{"compound": "amorphous 61.1GeO2·25Ta2O5·13.9Y2O3", "method": "ML-r2SCAN", "remark": "a learned potential made the glass", "formation energy per atom [eV per atom]": -2.7}
{"compound": "Fe2Mg3S6", "space_group": "R3", "method": "ML-r2SCAN", "electronic dielectric constant": 5.7}
{"compound": "Cu4I3Cl", "space_group": "Cm", "system": "(021) surface", "method": "ML-r2SCAN", "surface energy per unit area [J/m^2]": 0.1}
{"compound": "(1 0 0)-oriented Be4Cr5P surface", "space_group": "P4/mmm", "method": "ML-BEEF-vdW, on RPBE's structures", "ΔE_CO* (BEEF-vdW) [eV]": -2.0}
{"compound": "YLuO3/BaSn0.25Ge0.75O3 interface, strained to PbSnO3 (001)", "method": "an ML model of a dielectric-dependent hybrid+SOC", "remark": "this method failed a lab check", "band offset VBM(YLuO3) − VBM(BaSn0.25Ge0.75O3) [eV]": 0.3}
{"compound": "amorphous 95.3SiO2·4.7La2O3", "method": "an ML model of a learned potential", "density [g/cm³]": 2.5}
{"compound": "(1 0 0)-oriented SrSeO4 surface", "space_group": "Pnma", "system": "from the bulk band edges", "method": "ML-HSE06", "E_vac − E_VBM [eV]": 7.3}
{"compound": "amorphous Ge21Sb19Te55Se5", "method": "ML-r2SCAN with HSE06's shift", "remark": "a learned potential made the glass; this method failed a lab check", "estimated Tauc gap [eV]": 0.6}
{"compound": "InGaAs (31.25% In)/In0.25Al0.6875Ga0.0625As interface, strained to GaAs (001)", "method": "ML-HSE06+SOC", "remark": "this method failed a lab check", "band offset CBM(In0.25Al0.6875Ga0.0625As) − CBM(In0.3125Ga0.6875As) [eV]": 0.5}
{"compound": "amorphous Ge15As10Sb16Te28S31", "method": "ML-r2SCAN+D3", "remark": "a learned potential made the glass", "formation energy per atom [eV per atom]": -0.1}
{"compound": "MnP2F4", "space_group": "P63", "method": "ML-r2SCAN+U+rVV10", "estimated band gap [eV]": 2.2}
{"compound": "PdCl2", "space_group": "Pnnm", "system": "(110) surface", "method": "ML-r2SCAN+rVV10", "E_vac − E_VBM [eV]": 6.8}